Surrogate-model predictions

ML-estimated r²SCAN+rVV10 predicts that trigonal Tm2O2S(0001) covered by cubic LaPt2(111) (remark: this method failed a lab check: work of separation) has a work of separation of 1.67 J/m².

ML-estimated r²SCAN+rVV10 gives face-centered cubic Pd(100) covered by cubic CoAl(110) a work of separation of 4.46 J/m².

ML-estimated r²SCAN+rVV10 gives monoclinic Al2O3(100) covered by hexagonal Hf3Al3C5(0001) (remark: this method failed a lab check: work of separation) a work of separation of 1.14 J/m².

ML-estimated r²SCAN+rVV10 gives Cmcm CaTi2O4(021) on I41md NbAs(001) a work of separation of 3.27 J/m².

ML-estimated r²SCAN+rVV10 predicts that cubic TiRu(110) covered by trigonal V6C5(0001) has a work of separation of 5.28 J/m².

ML-estimated r²SCAN+rVV10 gives B2 SmRh(110) covered by tetragonal YSi2(001) a work of separation of 2.89 J/m².

ML-estimated r²SCAN+rVV10 predicts that Fm-3m TaC(100) on Pm-3m VTc(110) has a work of separation of 3.73 J/m².

ML-estimated r²SCAN+rVV10 predicts that cubic NbC(100) covered by cubic CoSi2(111) has a work of separation of 2.28 J/m².

ML-estimated r²SCAN+rVV10 gives cubic AgBr(111) covered by monoclinic Sc2Si2O7(110) a work of separation of 0.4 J/m².

ML-estimated r²SCAN+rVV10 predicts that trigonal TiS2(0001) covered by monoclinic Nb2Se(001) (remark: this method failed a lab check: work of separation) has a work of separation of 0.91 J/m².

ML-estimated r²SCAN+rVV10 predicts that triclinic Nb2Se9(001) covered by rhombohedral Ni3Se2(10-11) (remark: this method failed a lab check: work of separation) has a work of separation of 0.73 J/m².

ML-estimated r²SCAN+rVV10 predicts that Pm-3m ZrRu(100) on Pm-3n V3Sb(100) has a work of separation of 4.49 J/m².

ML-estimated r²SCAN+rVV10 gives full-Heusler Co2MnGe(111) covered by tetragonal TaP(101) a work of separation of 4.48 J/m².

ML-estimated r²SCAN+rVV10 gives R32 Ni3S2(10-11) on Fddd Ag2SeO4(011) (remark: this method failed a lab check: work of separation) a work of separation of 0.97 J/m².

ML-estimated r²SCAN+rVV10 gives orthorhombic Au2O3(010) covered by trigonal HfSe2(0001) a work of separation of 0.86 J/m².

ML-estimated r²SCAN+rVV10 gives cubic PbSe(100) covered by rhombohedral Ti5Al2C3(0001) (remark: this method failed a lab check: work of separation) a work of separation of 2.99 J/m².